| Compound | Space group | Case | Method | Result |
|---|---|---|---|---|
| ZnIn2S4 | #164 | temp. 300 K | ML-r2SCAN+rVV10 | lattice thermal conductivity κl in the absence of isotopic disorder 4.6 W/(m K) |
| BeSnP2 | #33 | - | ML-r²SCAN | direction-averaged phonon thermal conductivity of the isotopically pure crystal at 300 K from the Boltzmann transport equation with r2SCAN 31.7 W/(m K) |
| ordered Sr0.5Ca0.5O | #129 | temp. 300 K | ML-r2SCAN+rVV10 | lattice thermal conductivity κl in the absence of isotopic disorder 7.9 W/(m K) |
| NaAl2AgHg4O8 | #121 | temp. 300 K | ML-r²SCAN | lattice thermal conductivity κl in the absence of isotopic disorder 1.21 W/(m K) |